Surrogate-model predictions

At the ML-estimated r2SCAN+rVV10 level, the orthorhombic dimolybdenum carbide (111)/rhombohedral barium hexafluoronickelate(IV) (10-10) interface (remark: this method failed a lab check: work of separation) shows a work of separation (WoS) of 2.78 J m-2.
At the ML-estimated r2SCAN+rVV10 level, the orthorhombic zirconium digermanide (010)/cubic ScPd<sub>3</sub>(110) interface shows a work of separation (WoS) of 3.45 J m-2.
At the ML-estimated r2SCAN+rVV10 level, Pm-3m TmTl(110) on P-4m2 InGaSb2(001) [zincblende (100)] (remark: this method failed a lab check: work of separation) shows a work of separation (WoS) of 1.5 J m-2.
At the ML-estimated r2SCAN+rVV10 level, the hexagonal praseodymium(0001)/hcp thallium(0001) interface shows a work of separation (WoS) of 1.72 J m-2.